Al4 Ge1 In4 Mg3 S13 in P-31c | ML-r2SCAN meta-GGA | predicted band gap 1.51 eV
O4 Sc1 V1 in I41/a, vanadium-site Cr (Cr_V) | ML-DD-RSH-CAM (remark: further charges may be stable) | (+/0) thermodynamic transition level above the valence band edge 1.71 eV
LuNbO4 in Pnc2, Lu on Nb's site | ML-HSE06 hybrid DFT (remark: further charges may be stable) | (0/−) thermodynamic transition level above the valence band edge 0.90 eV
Ge1 Mn2 O6 in P-31m | ML-r2SCAN+rVV10, quasi-harmonic to first order | mean linear thermal expansion coefficient at room temperature from r2SCAN 5.6 ×10⁻⁶ K⁻¹